Compound, Space group, Case, Theory, Remark, Result
Sr2DyNbO6, P21/c, Zn on Dy's site, ML-r2SCAN with HSE06 band edges, further charges may be stable; 4f levels left out, acceptor level (0/-1) below Ec 3.77 eV
BaBe2FeS4(010) surface, Cmc21, -, ML-r²SCAN, -, mean tensile surface stress (τ11 + τ22)/2 0.14 N/m